Surrogate-model predictions

| Crystal | Symmetry | Case | Method | Remark | Result |
|---|---|---|---|---|---|
| monoclinic ZrO2 | P21/c | complex of aluminum substituting for zirconium and indium substituting for zirconium (AlZr–InZr) | ML-estimated HSE06 hybrid DFT | - | binding energy of the complex (Fermi level at the conduction band minimum, energy cost of separating the pair) 0.02 eV |
| 2H-WSe2 | - | complex of magnesium substituting for tungsten and a selenium interstitial (Mg_W–Se_i) | surrogate HSE06 hybrid DFT | shallow levels aren't counted | donor level (+/0) above Ev 0.05 eV |
| h-BN | P63/mmc | complex of calcium substituting for boron and the beryllium interstitial (Ca_B–Be_i) | ML-estimated HSE06 hybrid DFT | - | binding energy of the complex (Fermi level in the middle of the gap, energy cost of separating the pair) 4.37 eV |
| alpha-Al2O3 | - | complex of zinc substituting for aluminum and the nitrogen interstitial (Zn_Al–N_i) | ML-predicted HSE06 hybrid DFT | shallow levels aren't counted | double donor level (2+/+) above Ev 0.88 eV |